ML-r2SCAN+rVV10 predicts that TiTeSe2O8 [Aem2, #39] has a c-axis hole effective mass of 3.0 m_e.